Estimates, from a fitted model

compound | ML-estimated Poisson's ratio
TmP0.5N0.5O4: 0.32
La0.62Ho2.38NbO7 (C2221): 0.26
STiCo2Ge2: 0.26
AgBiS1.74Se0.26: 0.35
Mn2PtO2: 0.34
VGe2: 0.18
Co2O: 0.36
Ti4HfC4P: 0.20
LiCd2SiP3: 0.28
Zr0.94Hf0.06C0.98 (Fm-3m): 0.19
Nd0.8Ce0.2B5.87: 0.22
HfTi2: 0.31
In2OsO5: 0.33
BaDy2Al2O7: 0.25
VC2: 0.22
Zr0.94Ti0.06O0.935: 0.28